Properties predicted by machine learning for materials that may not exist (not simulated directly).

When P2/c YTaO4(001) on Pbca PdS2(001), fit 2 is calculated with ML-r2SCAN+rVV10 with HSE06 band edges, the valence offset (film less substrate) is -3.1 eV.
We ran ML-r2SCAN+rVV10 with HSE06 band edges on the CuInO$_2$(01$\bar{1}$2) (R$\bar{3}$m)/Si$_2$N$_2$O(110) (Cmc2$_1$) heterojunction and found that its valence offset (film less substrate) is 1.2 eV.
When P3121 Se(10-10) on I-43m Ca4Al6O13(100) is calculated with ML-r2SCAN+rVV10 with HSE06 band edges, the valence offset (film less substrate) is 1.6 eV.
We ran ML-r2SCAN+rVV10 with HSE06 band edges on Fm-3m MgS(100) on Cc Ga2Se3(010) and found that its valence offset (film less substrate) is -1.1 eV.
When the RbBr(100) (Fm$\bar{3}$m)/HfO$_2$(111) (Fm$\bar{3}$m) heterojunction is calculated with ML-r2SCAN+rVV10 with HSE06 band edges, the valence offset (film less substrate) is 0.6 eV.
When the Si(111) (Fd$\bar{3}$m)/OsP$_2$(010) (Pnnm) heterojunction, fit 2 is calculated with ML-r2SCAN+rVV10 with HSE06 band edges, the valence offset (film less substrate) is 0.7 eV.
We ran ML-r2SCAN+rVV10 with HSE06 band edges on the Al$_4$CO$_4$(110) (Cmc2$_1$)/ZnO(10$\bar{1}$0) (P6$_3$mc) heterojunction and found that its valence offset (film less substrate) is 0.2 eV.
When the BaMg$_2$Bi$_2$(0001) (P$\bar{3}$m1)/Ba$_3$SiO$_5$(112) (I4/mcm) heterojunction is calculated with ML-r2SCAN+rVV10 with HSE06 band edges, the valence offset (film less substrate) is 2.6 eV.
When C2/m Ca3V2O8(100) on Pa-3 RuS2(100) is calculated with ML-r2SCAN+rVV10 with HSE06 band edges, the valence offset (film less substrate) is -2.3 eV.
When the AlInN$_2$(110) (Pmc2$_1$) [wurtzite (10-10)]/Ag$_2$ZnSiS$_4$(010) (Pc) heterojunction is calculated with ML-r2SCAN+rVV10 with HSE06 band edges, the valence offset (film less substrate) is -0.4 eV.
We ran ML-r2SCAN+rVV10 with HSE06 band edges on the hexagonal GaN (10-10)/cubic Rb2PtCl6 (111) heterointerface and found that its valence offset (film less substrate) is 1.4 eV.
We ran ML-r2SCAN+rVV10 with HSE06 band edges on the SrSi$_6$N$_8$(100) (Imm2)/Sr$_4$As$_2$O(001) (I4/mmm) heterojunction and found that its valence offset (film less substrate) is -1.8 eV.